Rough figures, taken from calculations and perturbed at random.

The ΔG_seg at grain boundaries for Ta with Hg in solid solution (450 K), according to approximate r2SCAN meta-GGA, is about -0.2 eV.
Our approximate r2SCAN meta-GGA estimate of the ΔG_seg at grain boundaries for Pd with Sc in solid solution (900 K) is -0.1 eV.
According to approximate r2SCAN meta-GGA, the ΔG_seg at grain boundaries for Ti with Al in solid solution (800 K) equals about -0.11 eV.
Entry for Ru with Li in solid solution (700 K): approximate r2SCAN meta-GGA ΔG_seg at grain boundaries = about -0.44 eV.
This section concerns Al with Cr in solid solution (850 K), whose ΔG_seg at grain boundaries in approximate r2SCAN meta-GGA is about -0.02 eV.
As for Al with N in solid solution (700 K), the ΔG_seg at grain boundaries with approximate r2SCAN meta-GGA comes out at about -0.29 eV.
Q: What is the approximate r2SCAN meta-GGA ΔG_seg at grain boundaries for Ta with vanadium in solid solution (900 K)? A: about -0.29 eV.
Checked the approximate r2SCAN meta-GGA ΔG_seg at grain boundaries for Zr in Pd at 850 K and got 0.14 eV.
The predicted ΔG_seg at grain boundaries for Ru with Cr in solid solution (450 K), using approximate r2SCAN meta-GGA, is about -0.21 eV.
